Values estimated by a neural network for real and hypothetical materials.

## C18H17N3OS (P1)
ML-HSE results
predicted energy gap: 3.64 eV